AgIn3Sb2Te2 [P-4m2], (114) surface | an ML model of the study of adsorption in HSE06+D4 (starting from r2SCAN's structures) | ΔE_C* (HSE06+D4) 4.7 eV
Ca4Cu3In [Pm], (101) surface | ML-BEEF-vdW, on RPBE's structures | energy of adsorption E$_{ad}$ of hydrogen at the BEEF-vdW level -0.5 eV
SrRh4 [I4/mmm], (112) surface | ML-r²SCAN | r²SCAN adsorption energy of O -0.7 eV
LuNb3O6 [P63/mcm], (10-12) surface | ML-RPBE | E$_{ads}$(H) from RPBE -0.7 eV
SrAg2O4 [I4/mmm], (110) surface | ML-RPBE | E$_{ads}$(H) from RPBE -2.0 eV
In1 Sc2 Te1 [No. 166], (01-12) facet | ML-RPBE | E$_{ads}$(N) from RPBE -1.1 eV
Co1 Pt4 Ru1 Si6 Y3 [No. 38], (1 1 0) facet | ML-RPBE | E$_{ads}$(C) from RPBE 2.3 eV
Mg2Ir5ZnB2 [P4/mbm], (110) surface | ML-r²SCAN | r2SCAN-calculated adsorption energy E$_{ads}$ for CO -2.5 eV
B1 Ga1 Nb1 Ta1 [No. 164], (10-10) facet | an ML model of the study of adsorption in HSE06+D4 (starting from r2SCAN's structures) | HSE06-D4 adsorption energy of NH$_{3}$ -1.3 eV
ScHfN2 [R-3m], (10-14) surface | ML-r²SCAN | r²SCAN adsorption energy of H -0.2 eV
BaCaV8PbO24 [P32], (11-21) surface | an ML model of the study of adsorption in HSE06 (starting from r2SCAN's structures) | E$_{ads}$ of OH (HSE06) 1.7 eV
Al5 Ba3 Pd6 Pt5 [No. 156], (0001) facet | ML-RPBE | E$_{ads}$(O) from RPBE -0.2 eV
Ca2 Ir2 Si7 [No. 38], (0 1 0) facet | an ML model of the study of adsorption in HSE06 (starting from r2SCAN+rVV10's structures) | HSE06 adsorption energy of O -1.8 eV
Co1 Rh1 Sb1 [No. 216], (1 1 1) facet | ML-RPBE | RPBE-calculated adsorption energy E$_{ads}$ for CO -1.7 eV
Mn1 Ru1 [No. 51], (1 0 0) facet | an ML model of the study of adsorption in HSE06+D4 (starting from r2SCAN's structures) | HSE06-D4 adsorption energy of OH -0.9 eV
Cs4V2Se7 [C2/m], (100) surface | ML-r²SCAN | r²SCAN adsorption energy of H 0.0 eV
FeRuSi2 [Pmma], (001) surface | ML-RPBE | E$_{ads}$(N) from RPBE 0.2 eV
Zr [No. 194], (10-11) facet | an ML model of the study of adsorption in HSE06+D4 (starting from r2SCAN's structures) | ΔE_H* (HSE06+D4) -1.4 eV
K1 Mo1 Nb2 P12 Si6 [No. 189], (0001) facet | ML-RPBE | RPBE-calculated adsorption energy E$_{ads}$ for CO -0.1 eV
Ba2Tb2Mg8Al2Sn5 [C2], (100) surface | ML-RPBE | RPBE-calculated adsorption energy E$_{ads}$ for CH$_{3}$ 0.4 eV
ordered Hf$_{4}$BeSi$_{5.5}$Ge$_{0.5}$ [No. 166], (11-26) facet | an ML model of the study of adsorption in HSE06 (starting from r2SCAN's structures) | HSE06 adsorption energy of H -0.7 eV
Zr3Ni3C [Fd-3m], (311) surface | an ML model of the study of adsorption in HSE06+D4 (starting from r2SCAN's structures) | ΔE_H* (HSE06+D4) -1.3 eV
N2 Ni1 Zr4 [No. 63], (0 1 0) facet | ML-RPBE | E$_{ads}$(H) from RPBE -0.9 eV
Cs1 Dy1 Se2 [No. 166], (10-14) facet | an ML model of the study of adsorption in HSE06+D4 (starting from r2SCAN+rVV10's structures) | HSE06-D4 adsorption energy of CO -0.5 eV